Estimated by a model fitted to DFT

Within surrogate r2SCAN+rVV10, a tetragonal CuInSe2(110)/cubic YNiBi(110) stack is found to have a work per unit area to separate the interface into two free surfaces of 1.4 J/m^2.
Pnma PtSi(011) on P4/nmm LaOF(001) was studied in surrogate r2SCAN+rVV10 (remark: this method failed a lab check: work of separation), where its work per unit area to separate the interface into two free surfaces equals 1 J/m^2.
Re(0001) deposited on GeO2(100) (rutile type) was studied in surrogate r2SCAN+rVV10 (remark: this method failed a lab check: a work of adhesion's change between two substrates), where its reversible work per unit area to separate the interface into two free surfaces equals 1.7 J/m^2.
a cubic Ta(110)/trigonal Pd3P2S8(0001) stack was studied in surrogate r2SCAN+rVV10 (remark: this method failed a lab check: work of separation), where its work per unit area to separate the interface into two free surfaces equals 1.8 J/m^2.